Estimates for ideal, clean interfaces

Calculations on the W-terminated WC(0001) (tungsten carbide type)/K(110) interface with ML-estimated r2SCAN+rVV10 (remark: this method has passed no lab check, and failed one on pairs that react) yield a separation work of 1.04 J/m².